Na$_8$SiP$_4$ [No. 38] | ML-r2SCAN+rVV10 | vibrational free energy at 600 K -142 meV per atom